Al₀.₂₅Ga₀.₇₅As₀.₈₇₅Sb₀.₁₂₅/Al₀.₆₈₇₅Ga₀.₃₁₂₅As₀.₂₅Sb₀.₇₅ grown on In₀.₂₅Ga₀.₇₅As(110) was studied in ML-HSE06 + spin-orbit coupling, where its estimated band gap Eg of Al₀.₆₈₇₅Ga₀.₃₁₂₅As₀.₂₅Sb₀.₇₅ equals 0.9 eV.
In₀.₁₂₅Ga₀.₈₇₅As₀.₂₅Sb₀.₇₅/In₀.₈₇₅Al₀.₁₂₅As₀.₅₆₂₅Sb₀.₄₃₇₅ grown on GaSb(001) was studied in ML-HSE06 + spin-orbit coupling, where its estimated band gap Eg of In₀.₈₇₅Al₀.₁₂₅As₀.₅₆₂₅Sb₀.₄₃₇₅ equals 0.28 eV.